Properties predicted by machine learning for real and hypothetical materials (not first-principles results):

Compound  Space group  Theory  Remark  Result
orthorhombic Ca6Pd5In  No. 71  ML-r2SCAN  -  enthalpy of formation -0.63 eV per atom
NiNb2F12  P-1  ML-r2SCAN+U+rVV10  without LO-TO splitting  highest phonon wavenumber at q = 0 (without LO–TO splitting) 746 1/cm